Surrogate-model predictions

According to ML-estimated r2SCAN+rVV10, cubic ThN(100) on a tetragonal ZrS(001) substrate has a separation work of 1.79 J m-2.